Output of a DFT surrogate for real and hypothetical materials (not first-principles results)

Task: estimate the ML-DFT (r2SCAN) result for the a-SiO₂/a-HfO₂ interface with Ce–In oxide interlayer (cation ratio 75:25) (remark: a learned potential made the glass; this method failed a lab check; the HfO2 is largely crystalline).
Answer: shift in threshold voltage -0.422 V

Q: What does ML-DFT (r2SCAN) give for AgZrP2O7 [P21]?
A: The predicted band gap is 0.58 eV.

Q: What does ML-HSE06 + SOC give for Ge/Si0.78125Ge0.21875 on GaAs(001) (remark: this method failed a lab check)?
A: The valence band offset (Ge relative to Si₀.₇₈₁₂₅Ge₀.₂₁₈₇₅) is 0.49 eV.

Q: What does ML-DFT (r2SCAN) give for the (110) surface of CuFeRh4Se8 [F-43m] (from the bulk band edges)?
A: The ionization potential is 5.43 eV.

Q: What does ML-r2SCAN with hybrid band edges give for Zr₀.₄Hf₀.₆O₂ on a Ge substrate (remark: a learned potential made the glass; this method failed a lab check)?
A: The conduction band offset (Hf₀.₆Zr₀.₄O₂ relative to Ge) is 2.43 eV.

Q: What does ML-DFT (r2SCAN) give for the (120) surface of Mn2InO6 [Pbcn]?
A: The work function φ is 6.68 eV.

Task: estimate the ML-r2SCAN+rVV10 with HSE06 band edges result for Im-3m Nb(111) on Fm-3m LiH(100) (remark: this method failed a lab check).
Answer: n-type SBH 0.83 eV

Task: estimate the ML model of a dielectric-dependent hybrid + SOC result for the BaTiO₃/Ag₀.₅K₀.₅TaO₃ heterojunction on PrScO₃(001) (remark: this method failed a lab check).
Answer: conduction band offset (K₀.₅Ag₀.₅TaO₃ relative to BaTiO₃) 0.28 eV

Q: What does ML-hybrid DFT (HSE06) give for the (10-1) surface of Ca5NiO6 [C2/m] (from the bulk band edges)?
A: The ionization potential is 4.95 eV.

Q: What does ML-hybrid DFT (HSE06) give for MgNaCaFeO₆ [No. 216]?
A: The predicted band gap is 0.00 eV.

Task: estimate the ML-DFT (r2SCAN) result for the a-SiO₂/a-HfO₂ interface with Be–Lu oxide interlayer (cation ratio 75:25) (remark: a learned potential made the glass; this method failed a lab check; the HfO2 is largely crystalline).
Answer: shift in threshold voltage -0.034 V

Q: What does ML-DFT (r2SCAN) give for TiNb₂FePdAu [No. 129]?
A: The plasma frequency is 3.56 eV.